# Neural-network predictions for real and hypothetical materials

[an ML model of the study of a defect (r2SCAN, against HSE06's band edges)] cubic zinc selenide (ZnSe) (F-43m, #216), H interstitial (Hᵢ) (remark: further charges may be stable): defect formation energy (DFE) with E_F at the center of the band gap, under defect-favoring growth conditions = 2.1 eV
[ML-r2SCAN+rVV10 with HSE06 band edges] Ge4Se3S (P-1), As on Se's site, in the growth that favours it most (remark: further charges may be stable): formation energy with the Fermi level at midgap = 0.4 eV
[ML-r2SCAN with HSE06 band edges] YAl3O6 (C2/c), Al on Y's site, in the growth that favours it most (remark: further charges may be stable): formation energy with the Fermi level at midgap = 1.9 eV
[an ML model of the study of a defect (r2SCAN, against HSE06's band edges)] LaZn2Si2SnAs7 (P-1), Al on Si's site (remark: further charges may be stable): defect formation energy (DFE) with E_F at the center of the band gap, under defect-favoring growth conditions = 0.1 eV
[ML-r2SCAN with HSE06 band edges] monoclinic gallium oxide (Ga₂O₃) (C2/m, #12), Co substituting for Ga (Co_Ga), in the growth that favours it most (remark: further charges may be stable): formation energy with the Fermi level at midgap = 0.4 eV
[ML-r2SCAN+rVV10 with HSE06 band edges] monoclinic MnPt₂Se₆ (C2/m, #12), Mn-on-Pt antisite defect (Mn_Pt), in the growth that favours it most (remark: further charges may be stable): formation energy with the Fermi level at midgap = 0.0 eV
[ML-r2SCAN with HSE06 band edges] FeSbO3 (Pnma), interstitial O, in the growth that favours it most (remark: further charges may be stable): formation energy with the Fermi level at midgap = 2.1 eV
[ML-r2SCAN+rVV10 with HSE06 band edges] hexagonal Sb₆O₁₃(TeO₃)₂ (P6₃/m, #176), H interstitial (Hᵢ), in the growth that favours it most (remark: further charges may be stable): formation energy with the Fermi level at midgap = -0.1 eV
[an ML model of the study of a defect (r2SCAN, against HSE06's band edges)] monoclinic ordered Sc₀.₂₅Ga₀.₇₅N (Cm, #8), H interstitial (Hᵢ) (remark: further charges may be stable): defect formation energy (DFE) with E_F at the center of the band gap, under defect-favoring growth conditions = 0.9 eV
[ML-r2SCAN with HSE06 band edges] rhombohedral AgCu₃O₂ (R-3m, #166), F substituting for O (F_O), in the growth that favours it most (remark: further charges may be stable): formation energy with the Fermi level at midgap = 1.5 eV
[ML-r2SCAN with HSE06 band edges] orthorhombic Sr₄Hg₂Sb₃P (Cmc2₁, #36), Ga substituting for Hg (Ga_Hg), in the growth that favours it most (remark: further charges may be stable): formation energy with the Fermi level at midgap = 0.3 eV
[ML-r2SCAN+rVV10 with HSE06 band edges] monoclinic Cd₃Se₂S (Cc, #9), Na substituting for Cd (Na_Cd), in the growth that favours it most (remark: further charges may be stable): formation energy with the Fermi level at midgap = 0.7 eV